Surrogate-model predictions

Within ML-predicted HSE06, a nitrogen-on-oxygen substitution adjacent to an arsenic-on-oxygen substitution in monoclinic Ga2O3 (remark: shallow levels aren't counted) is found to have a (2−/0) defect level below the bottom of the conduction band of 0.75 eV.
Within ML-predicted HSE06, a silicon-on-hafnium substitution adjacent to a calcium-on-hafnium substitution in polar orthorhombic HfO2 (Pca2_1) (remark: shallow levels aren't counted) is found to have a (4−/2−) defect level below the bottom of the conduction band of 0.66 eV.
Within surrogate HSE06, a carbon-on-titanium substitution adjacent to a beryllium-on-strontium substitution in tetragonal SrTiO3 (remark: shallow levels aren't counted) is found to have a (2+/3+) defect level below the bottom of the conduction band of 2.93 eV.
The cobalt interstitial adjacent to a silicon-on-oxygen substitution in ZnO was studied in estimated HSE06 (remark: shallow levels aren't counted), where its (2+/3+) defect level below the bottom of the conduction band equals 1.87 eV.
An yttrium-on-zinc substitution adjacent to a strontium-on-gallium substitution in InGaZnO4 (P2/m) (ordered alloy) was studied in ML-predicted HSE06 (remark: shallow levels aren't counted), where its (0/+) defect level below the bottom of the conduction band equals 2.54 eV.
Within ML-HSE06, Cl on N's site next to interstitial Cr in wurtzite AlN (P63mc) (remark: shallow levels aren't counted) is found to have a (2+/3+) defect level below the bottom of the conduction band of 3.31 eV.
A gallium-on-silicon substitution adjacent to a gallium-on-silicon substitution in beta-Si3N4 was studied in ML-predicted HSE06 (remark: shallow levels aren't counted), where its (2−/−) defect level below the bottom of the conduction band equals 4.29 eV.
Ta on Ge's site next to interstitial K in alpha-quartz GeO2 (P3121) was studied in ML-predicted HSE06 (remark: shallow levels aren't counted), where its (0/2+) defect level below the bottom of the conduction band equals 1.53 eV.
The lithium interstitial adjacent to an indium-on-tungsten substitution in 2H-WSe2 (P6_3/mmc) was studied in ML-HSE06 (remark: shallow levels aren't counted), where its (−/0) defect level below the bottom of the conduction band equals 1.21 eV.
Within surrogate HSE06, the nitrogen interstitial adjacent to a carbon-on-aluminum substitution in α-Al2O3 (R-3c) (remark: shallow levels aren't counted) is found to have a (3+/4+) defect level below the bottom of the conduction band of 7.72 eV.
Within surrogate HSE06, a tin-on-magnesium substitution adjacent to a scandium-on-magnesium substitution in MgO (remark: shallow levels aren't counted) is found to have a (−/0) defect level below the bottom of the conduction band of 0.37 eV.
Within surrogate HSE06, In on Cu's site next to Li on Cu's site in Cu2O (Pn-3m) (remark: shallow levels aren't counted) is found to have a (0/+) defect level below the bottom of the conduction band of 0.79 eV.
Within ML-estimated HSE06, interstitial H next to interstitial O in wurtzite GaN (P63mc) (remark: shallow levels aren't counted) is found to have a (−/+) defect level below the bottom of the conduction band of 1.17 eV.
Within ML-predicted HSE06, a sulfur-on-carbon substitution adjacent to a germanium-on-carbon substitution in 4H-SiC (remark: shallow levels aren't counted) is found to have a (+/2+) defect level below the bottom of the conduction band of 0.54 eV.
A tungsten-on-molybdenum substitution adjacent to a chlorine-on-sulfur substitution in 2H-MoS2 was studied in ML-HSE06 (remark: shallow levels aren't counted), where its (0/+) defect level below the bottom of the conduction band equals 0.62 eV.
The oxygen interstitial adjacent to an antimony-on-calcium substitution in CaF2 (Fm-3m) was studied in ML-estimated HSE06 (remark: shallow levels aren't counted), where its (3−/−) defect level below the bottom of the conduction band equals 1.96 eV.